Estimated by a model fitted to DFT

Calculations on a MoSi2(110)/LiZn(111) junction with surrogate r2SCAN+rVV10 yield an interface separation energy of 1.9 J/m^2.

Calculations on a FeAl3Si2(001)/TiNiSn(110) junction with surrogate r2SCAN+rVV10 (remark: this method failed a lab check: work of separation) yield an interface separation energy of 2.9 J/m^2.

Calculations on a ZrMo2(110)/ZrN(100) junction with surrogate r2SCAN+rVV10 yield an interface separation energy of 2.9 J/m^2.

Calculations on a ScTe(10-11)/V3B2(100) junction with surrogate r2SCAN+rVV10 yield an interface separation energy of 2.9 J/m^2.

With surrogate r2SCAN+rVV10, we obtain for Pm-3m FeRh(110) on Imma SiB3(010) (remark: this method failed a lab check: work of separation) an interface separation energy of 3.3 J/m^2.

Calculations on a Nb3Si2(110)/PrHg(111) junction with surrogate r2SCAN+rVV10 yield an interface separation energy of 2.8 J/m^2.

Calculations on Pm-3m PdCu3(110) on Im-3m Ta(110) with surrogate r2SCAN+rVV10 yield an interface separation energy of 4.5 J/m^2.

Calculations on Ca(111)/N-ended Ta2N(−12−11) with surrogate r2SCAN+rVV10 (remark: this method has passed no lab check, and failed one on pairs that react) yield a work of interfacial separation per unit area of 2 J/m^2.

With surrogate r2SCAN+rVV10, we obtain for a ZrW2(100)/CdO(100) junction (remark: this method failed a lab check: work of separation) an interface separation energy of 3.2 J/m^2.

With surrogate r2SCAN+rVV10, we obtain for a cubic ZnS(100)/KI(100) junction an interface separation energy of 0.3 J/m^2.

Calculations on Fm-3m MgO(100) on I-42d CuPN2(101) with surrogate r2SCAN+rVV10 yield an interface separation energy of 1.1 J/m^2.

Calculations on a Ti2GaN(0001)/ScAl3(111) junction with surrogate r2SCAN+rVV10 yield an interface separation energy of 4.4 J/m^2.

With surrogate r2SCAN+rVV10, we obtain for Pm-3n V3Si(110) on Fd-3m TiW(110) [bcc (110)] an interface separation energy of 5.2 J/m^2.

Calculations on I4/mmm TaNi2(001) on P63/mmc Ta3AlC2(0001) with surrogate r2SCAN+rVV10 yield an interface separation energy of 5.2 J/m^2.

With surrogate r2SCAN+rVV10, we obtain for a PrMg2(111)/ErMg(110) junction an interface separation energy of 1.9 J/m^2.

Calculations on a RuAl(100)/PdP2O6(010) junction with surrogate r2SCAN+rVV10 (remark: this method failed a lab check: work of separation) yield an interface separation energy of 1.8 J/m^2.

With surrogate r2SCAN+rVV10, we obtain for a Cs(110)/In(001) junction an interface separation energy of 0.7 J/m^2.

Calculations on a Pd3Sn(110)/LaPt2(110) junction with surrogate r2SCAN+rVV10 yield an interface separation energy of 3.6 J/m^2.

Calculations on I4/mcm Ni2B(110) on P63/mmc Sr(10-10) with surrogate r2SCAN+rVV10 yield an interface separation energy of 3.1 J/m^2.

With surrogate r2SCAN+rVV10, we obtain for an In4Sn3O12(100)/Ar(110) junction an interface separation energy of 0.2 J/m^2.

Calculations on P63/mmc Ru(10-10) on P4/mmm TiAlN2(001) [rock salt (100)] with surrogate r2SCAN+rVV10 yield an interface separation energy of 3.9 J/m^2.

Calculations on a LaCuO3(11-20)/YIr2(100) junction with surrogate r2SCAN+rVV10 yield an interface separation energy of 3.3 J/m^2.

Calculations on a TaRu(111)/LaNi2(111) junction with surrogate r2SCAN+rVV10 yield an interface separation energy of 3.3 J/m^2.

Calculations on Au(111)/WB(110) with surrogate r2SCAN+rVV10 (remark: this method has passed no lab check, and failed one on pairs that react) yield a work of interfacial separation per unit area of 2.4 J/m^2.